Estimates, from a fitted model

Columns: ML-estimated bulk modulus [gigapascals]; ML-estimated Debye temperature [K]
GdW₂ = 160, 253
Ta₀.₈Cd₂BiP₀.₂O₆ = 110, 319
Mn₂.₄₃Fe₀.₄₇Ni₀.₁₂Al₁.₉₈Si₂.₇Ge₀.₃O₁₂ = 170, 701
CaScGeAlO6 = 140, 620
V₇SiO₁₀ = 190, 606
Mg0.2Fe0.8S = 71, 326
CuCa(CO3)2 = 80, 477
Mn2.75Fe0.5Ge0.5P0.25 = 120, 410
BaFe₁.₉₆Co₀.₀₄As₂ = 69, 296
K₂Sr(SiO₃)₂ = 60, 423
Ge₄Rh₅ = 180, 337
Ti6AlSiOs4 = 220, 399
YbAg2Ge2 = 79, 228
VSO₄ = 43, 451
Sn7Ge (space group P-43m) = 49, 219
In3NaO11ReSb = 140, 403